Surrogate-model predictions

ML-estimated r2SCAN+rVV10 predicts that Pb(100) deposited on CaAg(111) has a W_sep of 1.18 J/m2.
ML-estimated r2SCAN+rVV10 gives Ca2GeO4(100) deposited on trigonal La2O3(0001) a W_sep of 0.9 J/m2.